formula, symmetry, method, result
AcFeOsO6, "P312, No. 149", ML-HSE06, estimated bandgap 1.18 eV
NiPt3S4, "P42/m, No. 84", ML-r²SCAN, me* 0.86 m₀